Read every value below as a machine-learned estimate of what the stated method would give, not as a calculation or measurement. Some random noise has been added.

Question: For the MgSb2V complex in Si, what is the total binding energy (neutral cluster relative to all its separate neutral parts, positive if bound) in ML-predicted HSE06? Answer: 5.9 eV.
Entry for a vacancy whose nearest neighbours include two B and one As in germanium: ML-predicted HSE06 cluster binding energy (isolated neutral vacancy and dopants minus the neutral cluster) = about 1.5 eV.
With the ML-predicted HSE06 functional, the pair binding energy (energy of the isolated neutral defects minus that of the neutral pair) for a pair of adjacent defects in SiGe comprising P occupying one Ge site and substitutional Ba on the Si site works out to about 1.99 eV.
We report the ML-predicted HSE06 defect-pair binding energy for a pair of adjacent defects in bulk 2H-WS2 comprising Zr occupying one W site and the V_W defect (remark: all defects neutral) as about 0.4 eV.
The value we adopt for the ML-predicted HSE06 neutral-pair binding energy (positive when the pair is more stable than its separate neutral parts) of Cr substituting for Mg adjacent to one S atom in place of a host O atom in MgO (Fm-3m) is 0.55 eV.
The ML-predicted r2SCAN value of the relaxed work of separation (cost per unit area of detaching the film, with the impurity on the more favourable face) for baddeleyite-type HfO2(001) coated with Ni(001), with Zr at 7.6 atoms per nm² at the boundary (remark: not checked against measurements) is about 2.74 J/m2.
At the ML-predicted r2SCAN level, the work of adhesion (energy per area to part the interface into relaxed surfaces, leaving the impurity where the energy is lower) for an interface holding 8.3e14 atoms/cm² of Al between K(110) and YB6(111) (calcium hexaboride structure) (remark: not checked against measurements) is about 0.82 J/m2.
With exchange and correlation described by ML-predicted r2SCAN, the interfacial work of separation for the NiAl(110)/B-ended ZrB2(0001) (aluminium diboride structure) interface with B at 0.31 monolayer coverage (remark: not checked against measurements) is 1.9 J/m2.
For a single Cl interstitial and Pd occupying one Ge site side by side in quartz-type GeO2, we find the ML-predicted HSE06 neutral complex binding energy to be about 3.0 eV.
